formula; method; remark; interface separation energy [J/m2]
Cmm2 V2MoO8(010) on P2/c GdTaO4(001); ML-r²SCAN+rVV10; this method failed a lab check; 1.57
indium phosphide (100) (F-43m)/SiC2N4(100) (Pn-3m); ML-r²SCAN+rVV10; this method failed a lab check; 1.13
Cmcm VB(010) on P63/mmc BaAgSb(11-20); ML-r²SCAN+rVV10; this method failed a lab check; 2.18
P63/mmc VP(10-10) on Pnma Bi2S3(100); ML-r²SCAN+rVV10; this method failed a lab check; 0.60
PtCoO2(01-12) (R-3m)/boron nitride (0001) (P6_3/mmc); ML-r²SCAN+rVV10; this method failed a lab check; 0.49
nickel diantimonide (101) (Pnnm)/magnesium(0001) (P6_3/mmc); ML-r²SCAN+rVV10; this method failed a lab check; 1.40
bismuth oxyiodide (001) (P4/nmm)/aluminum nitride (10-10) (P6_3mc); ML-r²SCAN+rVV10; this method failed a lab check; 0.38
P4mm BaTiO3(210) on C2 Ni5Ge3(001); ML-r²SCAN+rVV10; this method failed a lab check; 1.60
P63/mmc NiAs(10-10) on Amm2 BaTiO3(100); ML-r²SCAN+rVV10; this method failed a lab check; 0.54
strontium zirconate (010) (Pnma)/germanium(110) (Fd-3m), lattice match 2; ML-r²SCAN+rVV10; this method failed a lab check; 0.92
arsenic telluride (100) (C2/m)/Cu3AsS4(010) (Pmn2_1); ML-r²SCAN+rVV10; this method failed a lab check; 0.28
niobium triselenide (10-1) (P2_1/m)/KSmS2(10-14) (R-3m); ML-r²SCAN+rVV10; this method failed a lab check; 0.33